Properties predicted by machine learning for possibly hypothetical materials (not first-principles results).

compound	symmetry	theory	zero-point vibrational energy (ZPVE) [meV atom⁻¹]
BiFe2CrO6	R3, no. 146	ML-r2SCAN+U+rVV10	62.5
SiFe3O6	R-3, no. 148	ML-r2SCAN+U	75